Approximate values from a learned model for real and hypothetical materials (not simulated directly)

orthorhombic VB (010) on top of cubic TbZn (111) | ML-r2SCAN+rVV10 (remark: this method failed a lab check) | work of separation: 3.69 J/m²
cubic ZnSe (100) on top of cubic MgO (100) | ML-r2SCAN+rVV10 (remark: this method failed a lab check) | work of separation: 0.64 J/m²
orthorhombic La$_3$TaO$_7$ (100) on top of orthorhombic CaTiO$_3$ (001) | ML-r2SCAN+rVV10 (remark: this method failed a lab check) | work of separation: 0.92 J/m²
rhombohedral PrAlO$_3$ (11$\bar{2}$0) on top of hexagonal BaAgP (10$\bar{1}$0) | ML-r2SCAN+rVV10 (remark: this method failed a lab check) | work of separation: 0.65 J/m²
tetragonal InPS$_4$ (100) on top of cubic SrCl$_2$ (111) | ML-r2SCAN+rVV10 (remark: this method failed a lab check) | work of separation: 0.22 J/m²
monoclinic MoO$_2$ (10$\bar{1}$) on top of hexagonal AlTi$_4$N$_3$ (0001) | ML-r2SCAN+rVV10 (remark: this method failed a lab check) | work of separation: 4.40 J/m²
rhombohedral Sb$_2$Te$_3$ (0001) on top of cubic CaO (100) | ML-r2SCAN+rVV10 (remark: this method failed a lab check) | work of separation: 0.33 J/m²
triclinic In$_4$Sn$_3$O$_{12}$ (001) on top of cubic ZnTe (100) | ML-r2SCAN+rVV10 (remark: this method failed a lab check) | work of separation: 1.05 J/m²
monoclinic BiVO$_4$ (110) on top of SiC (100) (F$\bar{4}$3m) | ML-r2SCAN+rVV10 (remark: this method failed a lab check) | work of separation: 2.86 J/m²
tetragonal TaAs (001) on top of cubic Cr (100) | ML-r2SCAN+rVV10 (remark: this method failed a lab check) | work of separation: 3.91 J/m²
cubic PbS (100) on top of orthorhombic Si$_2$N$_2$O (010) | ML-r2SCAN+rVV10 (remark: this method failed a lab check) | work of separation: 1.22 J/m²
orthorhombic HfSi$_2$ (010) on top of orthorhombic AlInN$_2$ (100) [wurtzite (11-20)] | ML-r2SCAN+rVV10 (remark: this method failed a lab check) | work of separation: 2.93 J/m²